All values below are estimates from a machine-learned model of what the named method would give, not calculations or measurements. Some random noise has been added.

This section concerns substitutional indium on the Si site at the boundary between Si(100) and a film of RhSi (FeSi type) (remark: an idealized interface), whose segregation energy (best interface site versus semiconductor bulk, negative values favour pile-up) in ML-predicted r²SCAN is -2.2 eV.
Within the ML-predicted r²SCAN approximation, the interfacial segregation energy (energy at the preferred interface site, taking the semiconductor interior as zero) for a single molybdenum interstitial at the Ge(110) face beneath a layer of Rh (remark: an idealized interface) takes the value about -2.0 eV.
When one molybdenum atom in an interstitial position where amorphous Hf₀.₇Ga₀.₃O₁.₈₅ meets SiGe₃(001) (remark: an idealized interface; a learned potential made the glass) is treated with ML-predicted r²SCAN, the interfacial segregation energy is -0.4 eV.
For selenium on a host lattice site at the boundary between Si(110) and a film of Mo₃Ge (remark: an idealized interface), ML-predicted r²SCAN gives the bulk-to-interface transfer energy (dopant energy at the best interface site minus that in the semiconductor) as -2.4 eV.
The ML-predicted r²SCAN data give the segregation energy per atom (most stable interface position minus a position inside the semiconductor) for indium occupying one Si site in the interfacial region of TiIr₃ (relaxed from COD 1523588)/Si(100) (remark: an idealized interface) as -1.0 eV.
Using ML-predicted r²SCAN, we find that the segregation energy (final minus initial energy as the dopant leaves the semiconductor interior for the best interface site) for a single aluminum atom replacing Si at the interface that Si(111) forms with W₅Si₃ (remark: an idealized interface) is -1.3 eV.
Q: What is the ML-predicted r²SCAN bulk-to-interface segregation energy for tin at a site normally held by Ge located at the Ge(100)/Pd boundary (remark: an idealized interface)? A: -0.4 eV.
Turning to the Ti₃Ga (relaxed from COD 1523233)/Si(111) heterointerface hosting interstitial nickel (remark: an idealized interface), the ML-predicted r²SCAN interface segregation energy amounts to -1.0 eV.
